Surrogate-model predictions

Task: estimate the ML-predicted HSE06 result for an extra O atom between lattice sites next to one Cu atom in place of a host Zr atom in m-ZrO2.
Answer: complex binding energy with E_F at mid-gap 0.5 eV

Q: What does surrogate HSE06 give for substitutional Ta on the Al site as a nearest neighbour of one O atom in an interstitial position in α-Al2O3?
A: The binding energy (attraction positive) for Ta_Al(+2) + O_i(-2) → Ta_Al–O_i(0) is 3.34 eV.

Task: estimate the ML-estimated HSE06 result for one C atom in place of a host Hf atom in the first coordination shell of one Li atom in place of a host Hf atom in polar orthorhombic HfO2.
Answer: complex binding energy, C_Hf(0) + Li_Hf(-3) → C_Hf–Li_Hf(-3) 0.92 eV

Q: What does ML-estimated HSE06 give for a complex of substitutional Cu on the Ga sublattice and La on the Ga site in wurtzite GaN?
A: The binding energy (positive if they attract) (Cu_Ga(-1) + La_Ga(0) → Cu_Ga–La_Ga(-1)) is 0.29 eV.

Q: What does ML-predicted HSE06 give for the Ge_Si-Ni_i complex in orthorhombic Si2N2O?
A: The stabilization energy of the pair in Ge_Si(0) + Ni_i(0) → Ge_Si–Ni_i(0) is 0.48 eV.

Q: What does estimated HSE06 give for the nearest-neighbour configuration of one C atom in place of a host Si atom and an interstitial Co atom in diamond cubic Si?
A: The binding energy at E_F = mid-gap is -0.11 eV.

Q: What does ML-HSE06 give for Ag on Si's site next to Ge on Si's site in alpha-quartz SiO2 (space group P3221)?
A: The defect-pair binding energy for Ag_Si(-1) + Ge_Si(0) → Ag_Si–Ge_Si(-1) is 0.29 eV.

Q: What does estimated HSE06 give for interstitial Be beside B in place of one Si atom in 3C-SiC (space group F-43m)?
A: The neutral binding energy is 4.16 eV.

Task: estimate the estimated HSE06 result for O on N's site next to O on N's site in w-AlN.
Answer: binding energy for O_N(+1) + O_N(+1) → O_N–O_N(+2) -0.59 eV

Task: estimate the ML-estimated HSE06 result for one Ba atom in place of a host Zr atom next to La on the Hf sublattice in HfZrO4 (space group Pc) (an ordered alloy).
Answer: E_B (neutral) 0.41 eV

Q: What does ML-predicted HSE06 give for the N-on-Se substitution next to substitutional F on the Se site in zinc-blende ZnSe?
A: The Fermi-level-dependent binding energy at the conduction band's bottom is 0.27 eV.

Task: estimate the ML-estimated HSE06 result for the Be_Ga-F_O pair in InGaZnO4 (space group P2/m) (an ordered alloy).
Answer: equilibrium binding energy at the conduction band's bottom 0.89 eV

Q: What does ML-HSE06 give for the Al_Sn-Ca_Sn complex in rutile SnO2 (space group P42/mnm)?
A: The charge-neutral pair binding energy is 1.18 eV.

Q: What does ML-HSE06 give for Si on the Hf sublattice and one Ge atom in place of a host Hf atom on neighbouring sites in HfSiO4 (space group I41/amd)?
A: The binding energy (attraction positive) for Ge_Hf(0) + Si_Hf(+2) → Ge_Hf–Si_Hf(+2) is 0.37 eV.

Task: estimate the surrogate HSE06 result for a Mg atom occupying a Ga site next to Mo at a Ga site in β-Ga2O3.
Answer: binding energy of the 0 complex 0.48 eV